Machine-learning estimates, not calculations

formula, theory, remark, work of separation W_sep [J m-2]
NdSb (100) deposited on Ti (0001), surrogate r2SCAN+rVV10, -, 2.23
Zr(0001) on KMgF3(110) (cubic perovskite structure), surrogate r2SCAN+rVV10, this method failed a lab check: a work of adhesion's change between two substrates, 0.96
LaRh (001) deposited on WC (101̄0), surrogate r2SCAN+rVV10, -, 3.37
AuSn (0001) deposited on Os (0001), surrogate r2SCAN+rVV10, -, 3.13
I4/mmm NbGa3(101) on F-43m InSb(110), surrogate r2SCAN+rVV10, this method failed a lab check: work of separation, 1.42
P-6m2 GaSe(0001) on Cccm SrGa2Te4(110), surrogate r2SCAN+rVV10, -, 0.21
Fm-3m GeTe(100) on P21/c TlAsS2(001), surrogate r2SCAN+rVV10, -, 0.35
I4/mmm Hf3Te2(001) on Fm-3m Co2MnAl(100), surrogate r2SCAN+rVV10, -, 1.26
VIr₃ (111) deposited on GaPO₄ (0001), surrogate r2SCAN+rVV10, this method failed a lab check: work of separation, 2.21
LaGa₂ (0001) deposited on Yb (111), surrogate r2SCAN+rVV10, -, 2.24
TaB₂ (101̄1) deposited on ZnWO₄ (010), surrogate r2SCAN+rVV10, this method failed a lab check: work of separation, 0.82
P63/mmc Ti(0001) on I4/mcm CuAl2(101), surrogate r2SCAN+rVV10, -, 3.58
ScAs (100) deposited on LaCuO₂ (011̄2), surrogate r2SCAN+rVV10, this method failed a lab check: work of separation, 1.25
CuPd (110)/Al-terminated 312 MAX-structured Ti₃AlC₂ (0001), surrogate r2SCAN+rVV10, "this method has passed no lab check, and failed one on pairs that react", 3.98
Ca(111) on C-ended Ti3AlC(111) (antiperovskite structure), surrogate r2SCAN+rVV10, "this method has passed no lab check, and failed one on pairs that react", 2.59
AuSn₄ (010) deposited on CuInS₂ (110), surrogate r2SCAN+rVV10, this method failed a lab check: work of separation, 0.65
CoGa₃ (001) deposited on SnF₃ (100), surrogate r2SCAN+rVV10, this method failed a lab check: work of separation, 0.97
CrB (010) deposited on LaCuOSe (102), surrogate r2SCAN+rVV10, this method failed a lab check: work of separation, 1.96
PdS₂ (001) deposited on GaAs (110), surrogate r2SCAN+rVV10, -, 0.28
Ti₅Al₂C₃ (0001) deposited on ThSiO₄ (110), surrogate r2SCAN+rVV10, this method failed a lab check: work of separation, 2.26
P63/mcm Ti5Si3(10-10) on Fm-3m Ag(110), surrogate r2SCAN+rVV10, -, 2.95
ZrS (001) deposited on ZrSi (010), surrogate r2SCAN+rVV10, -, 1.86
HgPo (100) deposited on BP (100), surrogate r2SCAN+rVV10, this method failed a lab check: work of separation, 1.94
I41/amd WB(001) on Fm-3m LiCl(100), surrogate r2SCAN+rVV10, this method failed a lab check: work of separation, 0.26